Machine-learning estimates, not calculations

Within ML-hybrid DFT (HSE06), F on O's site next to Sn on Al's site in alpha-Al2O3 in R-3c is found to have an E_bind (Fermi energy at the valence band edge, positive = bound) of -0.59 eV. The Naᵢ-C_O associate in monoclinic HfO₂ in P2₁/c was studied in ML-estimated hybrid DFT (HSE06) (remark: shallow levels aren't counted), where its transition level ε(2+/5+) measured down from the CBM equals 3.07 eV. Within ML-hybrid DFT (HSE06), the Te_C-Br_C associate in 4H-SiC in P6₃mc (remark: shallow levels aren't counted) is found to have a transition level ε(2+/3+) measured from the VBM of 1.86 eV. The Liᵢ-N_O associate in monoclinic ZrO₂ in P2₁/c was studied in ML-estimated hybrid DFT (HSE06) (remark: shallow levels aren't counted), where its transition level ε(5+/6+) measured down from the CBM equals 4.3 eV. The Cᵢ-Be_Y associate in C-type Y₂O₃ was studied in ML-hybrid DFT (HSE06) (remark: shallow levels aren't counted), where its transition level ε(−/+) measured from the VBM equals 3.47 eV. Within ML-estimated hybrid DFT (HSE06), As on Ge's site next to interstitial Cl in alpha-quartz GeO2 in P3121 (remark: shallow levels aren't counted) is found to have a transition level ε(2−/0) measured from the VBM of 5 eV. Within surrogate hybrid DFT (HSE06), Ti migration by the interstitial mechanism in AlN in P63mc (wurtzite, charge +1) is found to have a migration barrier of 1.94 eV. Within ML-estimated DFT (r2SCAN), Wᵢ diffusion in diamond-cubic Si (charge state +1) is found to have a migration barrier of 1.76 eV. The Sb_Ga-C_Ga associate in wurtzite GaN in P6₃mc was studied in surrogate hybrid DFT (HSE06), where its E_bind ((C_Ga-Sb_Ga)•• formed from C_Ga• + Sb_Ga•• + e⁻, positive = bound) equals 0.64 eV. Within estimated hybrid DFT (HSE06), the Mn_Ga-Hf_Ga associate in β-Ga₂O₃ is found to have an E_bind ((Hf_Ga-Mn_Ga)•• formed from Hf_Ga• + Mn_Ga•, positive = bound) of -0.26 eV. Asᵢ diffusion in diamond-cubic C (charge state +3) was studied in estimated DFT (r2SCAN), where its migration barrier equals 4.01 eV. Coᵢ diffusion in hexagonal La₂O₃ (charge state +2) was studied in ML-estimated hybrid DFT (HSE06), where its migration barrier equals 0.91 eV. N on P's site next to interstitial Mn in zinc-blende InP in F-43m was studied in estimated hybrid DFT (HSE06), where its E_bind ((N_P-Mnᵢ)• formed from N_P× + Mnᵢ•, positive = bound) equals 0.38 eV. The F_O-Ba_Si associate in α-quartz SiO₂ was studied in ML-hybrid DFT (HSE06), where its E_bind (neutral defects, positive = bound) equals 6.5 eV.